ML estimates for known or invented materials (not first-principles results):

crystal; symmetry; theory; elastic modulus c44 [GPa]
Sn5PtZn4; No. 87; ML-r²SCAN+rVV10; 17.9
Ba12FeCoCuPd; No. 174; ML-r2SCAN meta-GGA; 6.3
Cd8Te7Se; No. 216; ML-r²SCAN+rVV10; 17.9
Al2Cr4Ga2Fe3Mo3; C2/m; ML-r2SCAN meta-GGA; 98.7
LiAgMnI4; No. 82; ML-r²SCAN+U+rVV10; 3.8
CaCoGaPt; No. 129; ML-r2SCAN meta-GGA; 31.2
Cs28K4Co7RuO32; No. 173; ML-r²SCAN+U; 12.1
La2HfN3; No. 71; ML-r2SCAN meta-GGA; 80.7
KBa7Na2Si7Au21; No. 129; ML-r2SCAN meta-GGA; 19.9
HoNi6Se8; No. 148; ML-r2SCAN meta-GGA; 27.9
CaNiAuGa2; No. 129; ML-r2SCAN meta-GGA; 33.3
Zr6Fe6Si2Pd5Au2; No. 1; ML-r2SCAN meta-GGA; 64.5
In3SnAs2; No. 59; ML-r²SCAN+rVV10; 22.5
NiSn6O8; No. 225; ML-r2SCAN meta-GGA; 25.3
MgRh4; No. 87; ML-r2SCAN meta-GGA; 139.3
Nb6WIr; No. 38; ML-r2SCAN meta-GGA; 71.6
Mg2PdZn; No. 11; ML-r2SCAN meta-GGA; 38.1
SrRhGe2Si; No. 107; ML-r2SCAN meta-GGA; 43.2
Ta6AlGe; No. 123; ML-r2SCAN meta-GGA; 85.5
Cd2Si3O8; P63mc; ML-r2SCAN meta-GGA; 41.1
Be2Sn3O8; No. 12; ML-r2SCAN meta-GGA; 97.2
C10H8P2O6Ti2Zn; No. 2; ML-r²SCAN+rVV10; 9.5
Ta2VB2; No. 127; ML-r2SCAN meta-GGA; 229.1
Mg3Zr5V6Ga3; No. 63; ML-r2SCAN meta-GGA; 52.8